About these data: all values are estimated by a machine-learned model of the named method and are neither calculated nor measured. Some random noise has been added.

If you need the segregation energy (dopant energy at the best interface site minus that inside the semiconductor) for Te on a host lattice site located at the Si(111)/YS boundary (remark: an idealized interface), surrogate r2SCAN gives -1.6 eV.
Question: For an interstitial Na atom where Y5Ge3 (Mn5Si3 type) meets Si(001) (remark: an idealized interface), what is the dopant segregation energy (best interface site relative to the semiconductor interior, negative if the interface is preferred) in surrogate r2SCAN? Answer: 0.1 eV.
Note on TiN(001) on TaN-ended Ta2N(11-21) (ε-Fe2N structure) with Cl at a coverage of 0.08 ML trapped beneath the film (remark: this method has passed no lab check, and failed one on pairs that react): interfacial work of separation (both surfaces relaxed, impurity retained by the one that binds it more strongly) with surrogate r2SCAN+rVV10 is about 1.1 J/m2.
Property: work of adhesion (energy per area to part the interface into relaxed surfaces, leaving the impurity where the energy is lower); system: a film of Bi(0001) on N-ended TaN(10-12) (tungsten carbide structure) with 6.8 atoms of B per square nanometre at the interface (remark: not checked against measurements); surrogate r2SCAN value: 0.05 J/m2.
